Task: estimate the ML-r2SCAN with HSE06 band edges result for the point defect Al_{In} in In3BO6 (#148) (remark: further charges may be stable).
Answer: charge-state transition level (0/+) referenced to the VBM 0.8 eV

Task: estimate the ML-r2SCAN with HSE06 band edges result for the point defect O_{i} in V2O3(TeO4)2 (#15) (remark: further charges may be stable).
Answer: charge-state transition level (0/+) referenced to the VBM 2.1 eV

Task: estimate the ML-HSE result for the point defect F_{Te} in Ag2La2Te3S (#5) (remark: further charges may be stable).
Answer: charge-state transition level (0/+) referenced to the VBM 1.5 eV

Q: What does ML-r2SCAN+rVV10 with HSE06 band edges give for the point defect F_{S} in PtS2 (#166) (remark: further charges may be stable)?
A: The charge-state transition level (0/+) referenced to the VBM is 1.0 eV.